Estimated by a model fitted to DFT

[surrogate HSE06] 4H-SiC, N_i interstitial beside As substituting for C: association energy for As_C(+1) + N_i(-1) → As_C–N_i(0) = 0.38 eV
[ML-predicted HSE06] alpha-Al2O3 [R-3c], S_O-Se_O complex: neutral binding energy = 0.3 eV
[estimated HSE06] baddeleyite-type HfO2, O atom at an interstitial site beside Se replacing an O atom (remark: shallow levels aren't counted): +2/0 charge-state transition energy above the VBM = 2.4 eV